Surrogate-model predictions

Within ML-estimated r2SCAN+rVV10, ThGe(100) (Fm-3m)/Sb2Te(0001) (P-3m1) is found to have a work of separation of 0.88 J/m².
Within ML-estimated r2SCAN+rVV10, Ir2P(110) (Fm-3m)/GeSe(100) (Pnma) (remark: this method failed a lab check: work of separation) is found to have a work of separation of 1.47 J/m².
CaTi2O4(001) (Cmcm)/Ni2Ge(001) (Pnma) was studied in ML-estimated r2SCAN+rVV10, where its work of separation equals 1.91 J/m².
Within ML-estimated r2SCAN+rVV10, YCo5(11-21) (P6/mmm)/Sr2Ge(010) (Pnma) (remark: this method failed a lab check: work of separation) is found to have a work of separation of 2.28 J/m².
Within ML-estimated r2SCAN+rVV10, Ta(111) (Im-3m)/Nb6C5(110) (C2/m) is found to have a work of separation of 5.37 J/m².
Within ML-estimated r2SCAN+rVV10, AuSn4(001) (Ccce)/Ta5B6(010) (Cmmm) is found to have a work of separation of 2.01 J/m².
TiN(100) (Fm-3m)/ZrMo2(110) (Fd-3m) was studied in ML-estimated r2SCAN+rVV10, where its work of separation equals 3.08 J/m².
Within ML-estimated r2SCAN+rVV10, Al(111) (Fm-3m)/CaPdF6(01-12) (R-3) (remark: this method failed a lab check: work of separation) is found to have a work of separation of 4.6 J/m².
Pm-3m FeNi3(100) on I-42d MgGeP2(001) was studied in ML-estimated r2SCAN+rVV10 (remark: this method failed a lab check: work of separation), where its work of separation equals 3.3 J/m².
Within ML-estimated r2SCAN+rVV10, YMg(100) (Pm-3m)/NbP(001) (I41md) is found to have a work of separation of 3.17 J/m².
TmMg(110) (Pm-3m)/Ta2C(01-11) (P-3m1) was studied in ML-estimated r2SCAN+rVV10, where its work of separation equals 2.86 J/m².
Within ML-estimated r2SCAN+rVV10, CsBr(110) (Pm-3m)/YCrO3(100) (Pnma) is found to have a work of separation of 0.59 J/m².